Estimated by a model fitted to DFT

| Formula | Space group | System | Method | Result |
|---|---|---|---|---|
| monoclinic hafnium(IV) oxide | P2_1/c | O-vacancy pair (O_i–V_Hf) | estimated HSE06 hybrid DFT | binding energy (positive if they attract) (v_Hf(0) + O_i(0) → v_Hf–O_i(0)) 1.94 eV |
| bixbyite In2O3 | Ia-3 | Be on In's site next to Si on In's site | estimated HSE06 hybrid DFT | binding energy (positive if they attract) (Fermi level at the conduction band's bottom) 0.64 eV |
| gallium mononitride | - | La-Al pair (La_Ga–Al_Ga) | ML-HSE06 hybrid DFT | binding energy (positive if they attract) (Fermi level at the conduction band's bottom) 0.07 eV |
| zinc-blende SiGe | F-43m | Ga on Si's site next to interstitial Be, an ordered alloy | ML-HSE06 hybrid DFT | binding energy (positive if they attract) (Ga_Si(-1) + Be_i(0) → Ga_Si–Be_i(-1)) 0.09 eV |
| α-quartz germanium(IV) oxide | - | vacancy-K pair (V_O–K_Ge) | ML-HSE06 hybrid DFT | binding energy (positive if they attract) (K_Ge(-2) + v_O(+2) → K_Ge–v_O(0)) 4.75 eV |
| low quartz (silicon(IV) oxide) | - | vacancy-C pair (V_Si–C_O) | estimated HSE06 hybrid DFT | binding energy (positive if they attract) (C_O(0) + v_Si(-2) → C_O–v_Si(-2)) 5.29 eV |
| m-zirconium(IV) oxide | - | Li-Ge pair (Li_i–Ge_Zr) | surrogate HSE06 hybrid DFT | binding energy (positive if they attract) (between neutral defects) 1.79 eV |
| β-trisilicon tetranitride | P6_3/m | Sn-Be pair (Sn_Si–Be_Si) | estimated HSE06 hybrid DFT | binding energy (positive if they attract) (Be_Si(-2) + Sn_Si(0) → Be_Si–Sn_Si(-2)) 0.13 eV |
| HfSiO4 | I41/amd | As on O's site next to Ga on Si's site | ML-predicted HSE06 hybrid DFT | binding energy (positive if they attract) (As_O(+1) + Ga_Si(-1) → As_O–Ga_Si(0)) 1.1 eV |
| aluminium nitride | - | Cl-As pair (Cl_N–As_N) | ML-estimated HSE06 hybrid DFT | binding energy (positive if they attract) (As_N(+2) + Cl_N(+2) → As_N–Cl_N(+4)) -1.32 eV |
| h-boron nitride | - | F-B pair (F_N–B_N) | ML-estimated HSE06 hybrid DFT | binding energy (positive if they attract) (between neutral defects) 2.7 eV |
| gallium monoarsenide | - | Na-B pair (Na_i–B_Ga) | surrogate HSE06 hybrid DFT | binding energy (positive if they attract) (between neutral defects) -0.09 eV |
| indium gallium zinc oxide | P2/m | W-Se pair (W_In–Se_O), long-range-ordered alloy | ML-HSE06 hybrid DFT | binding energy (positive if they attract) (Se_O(+2) + W_In(+3) → Se_O–W_In(+5)) -1.2 eV |
| elemental silicon | - | Sb-Pd pair (Sb_Si–Pd_Si) | surrogate HSE06 hybrid DFT | binding energy (positive if they attract) (Pd_Si(-1) + Sb_Si(+1) + e⁻ → Pd_Si–Sb_Si(-1)) 0.69 eV |
| magnesium monoxide | - | oxygen–magnesium divacancy (V_O–V_Mg) | ML-HSE06 hybrid DFT | binding energy (positive if they attract) (v_Mg(0) + v_O(+2) → v_Mg–v_O(+2)) 1.19 eV |
| 2H-moly disulfide | P6_3/mmc | N-Cl pair (N_i–Cl_S) | estimated HSE06 hybrid DFT | binding energy (positive if they attract) (Cl_S(+1) + N_i(0) → Cl_S–N_i(+1)) 0.24 eV |
| cubic ceric oxide | - | Ti-Re pair (Ti_Ce–Re_Ce) | estimated HSE06 hybrid DFT | binding energy (positive if they attract) (Re_Ce(+3) + Ti_Ce(+1) → Re_Ce–Ti_Ce(+4)) 0.27 eV |
| wurtzite beryllium monoxide | P6_3mc | Re-Ge pair (Re_Be–Ge_Be) | ML-HSE06 hybrid DFT | binding energy (positive if they attract) (Fermi level at the conduction band's bottom) -0.47 eV |
| θ-Al2O3 | C2/m | Ti on Al's site next to interstitial Be | ML-predicted HSE06 hybrid DFT | binding energy (positive if they attract) (Ti_Al(0) + Be_i(0) → Ti_Al–Be_i(0)) 0.75 eV |
| gallium monophosphide | - | vacancy-B pair (V_P–B_Ga) | surrogate HSE06 hybrid DFT | binding energy (positive if they attract) (Fermi level at mid-gap) 0.38 eV |
| 2H-tungsten(IV) selenide | - | P-Fe pair (P_W–Fe_W) | ML-estimated HSE06 hybrid DFT | binding energy (positive if they attract) (Fe_W(0) + P_W(-1) → Fe_W–P_W(-1)) 0.04 eV |
| germanium | - | O-Li pair (O_i–Li_i) | surrogate HSE06 hybrid DFT | binding energy (positive if they attract) (between neutral defects) 0.38 eV |
| 4H-SiC | P63mc | P on C's site next to interstitial Cu | surrogate HSE06 hybrid DFT | binding energy (positive if they attract) (P_C(+1) + Cu_i(+1) → P_C–Cu_i(+2)) -0.32 eV |
| ordered Hf0.5Zr0.5O2 | Pc | vacancy-Y pair (V_Hf–Y_Zr), long-range-ordered alloy | ML-estimated HSE06 hybrid DFT | binding energy (positive if they attract) (Y_Zr(+1) + v_Hf(0) → Y_Zr–v_Hf(+1)) 1.23 eV |
| cadmium(II) telluride | - | K-C pair (K_i–C_Cd) | estimated HSE06 hybrid DFT | binding energy (positive if they attract) (C_Cd(+2) + K_i(+1) → C_Cd–K_i(+3)) -0.37 eV |
| indium monophosphide | - | Fe-Ga pair (Fe_i–Ga_P) | ML-estimated HSE06 hybrid DFT | binding energy (positive if they attract) (Ga_P(-1) + Fe_i(+1) → Ga_P–Fe_i(0)) 1.12 eV |
| CuAu-I ordered In0.5Ga0.5As | - | Nb-Be pair (Nb_In–Be_In), long-range-ordered alloy | ML-predicted HSE06 hybrid DFT | binding energy (positive if they attract) (between neutral defects) 0.48 eV |
| tungstenite (tungsten(IV) sulfide) | P6_3/mmc | Ga-Be pair (Ga_W–Be_W) | surrogate HSE06 hybrid DFT | binding energy (positive if they attract) (Fermi level at the conduction band's bottom) -2.28 eV |
| diamond (carbon) | - | C-Si pair (C_i–Si_C) | ML-HSE06 hybrid DFT | binding energy (positive if they attract) (Si_C(0) + C_i(+1) → Si_C–C_i(+1)) 1.29 eV |
| beta-gallium sesquioxide | - | Ga-Ge pair (Ga_i–Ge_Ga) | ML-HSE06 hybrid DFT | binding energy (positive if they attract) (Ge_Ga(+1) + Ga_i(+1) + 2 e⁻ → Ge_Ga–Ga_i(0)) 0.22 eV |
| cubic BAs | F-43m | Be on B's site next to interstitial Cu | ML-estimated HSE06 hybrid DFT | binding energy (positive if they attract) (Be_B(-1) + Cu_i(+1) → Be_B–Cu_i(0)) 0.87 eV |
| hexagonal lanthanum sesquioxide | P-3m1 | Si-Al pair (Si_La–Al_La) | surrogate HSE06 hybrid DFT | binding energy (positive if they attract) (Al_La(0) + Si_La(+1) → Al_La–Si_La(+1)) 0.32 eV |